Predictions of a model fitted to DFT for real and hypothetical materials (not simulated directly):

1. Na dissolved in Ru at 750 K: ML-r²SCAN ΔG_seg (bulk → GB) -0.93 eV
2. TiSrO2 in P4mm: ML-HSE predicted VBM–CBM gap 0.03 eV
3. β-(AlxGa1−x)2O3 (x = 0.75)/β-(AlxIn1−x)2O3 (x = 0.75) interface on a (010) β-Al1.25Ga0.75O3 substrate: an ML model of a dielectric-dependent hybrid + spin-orbit coupling (remark: this method failed a lab check) CBM of β-Al1.5In0.5O3 relative to β-Al1.5Ga0.5O3 -0.85 eV
4. MgNi2O5 (20-1) surface in C2/m: ML-r²SCAN electron work function 5.67 eV
5. InP/CdxMg1−xS (x = 0.625) interface on a (001) Si0.59Ge0.41 substrate: ML-HSE06 + spin-orbit coupling (remark: this method failed a lab check) VBM of InP relative to Cd0.625Mg0.375S 1.42 eV
6. RbLa26C20 in Fm-3m: ML-r²SCAN elastic shear modulus 28.8 GPa
7. amorphous Si–Ta–Y–O–N (14.1 at.% Si, 13.1 at.% Ta, 5.6 at.% Y, 63.2 at.% O and 4 at.% N): ML-HSE (remark: a learned potential made the glass) predicted E_gap (incl. tail states) 4.49 eV
8. IrAgNaF6 in P-31c: ML-HSE predicted VBM–CBM gap 1.61 eV
9. trigonal SnSe2 (0001)/SrCdF4 (010) [Cmc2_1] junction: ML-r2SCAN+rVV10 (remark: this method failed a lab check) work of separation W_sep 0.27 J/m^2
10. amorphous Se71Zr29 oxide: ML-r²SCAN (remark: a learned potential made the glass) per-atom formation energy -2.03 eV per atom
11. amorphous Si–Al–Sr–O–N (27.4 at.% Si, 6 at.% Al, 6.4 at.% Sr, 40.4 at.% O and 19.9 at.% N): ML-r²SCAN (remark: a learned potential made the glass) per-atom formation energy -2.35 eV per atom
12. MgCu2GeTe4 (101) surface in I-42m, from the bulk band edges: ML-r2SCAN+rVV10 E_vac − E_VBM 5.13 eV
13. Rb5SbO4F2 in Amm2: ML-r²SCAN (remark: without LO-TO splitting) maximum zone-center phonon frequency (no LO-TO splitting) 670 cm⁻¹
14. Zr4SrN6 (110) surface in P2/m, from the bulk band edges: ML-r²SCAN E_vac − E_VBM 3.74 eV
15. amorphous Si–La–Mg–O (13.9 at.% Si, 13.9 at.% La, 11.9 at.% Mg and 60.4 at.% O): an ML model of a learned potential mass density 4.30 g/cm3
16. Bi3Fe in contact with a-HfSiO4, with 2 interfacial O atoms per nm²: ML-r²SCAN (remark: a learned potential made the glass) unrelaxed work of separation 0.70 J/m^2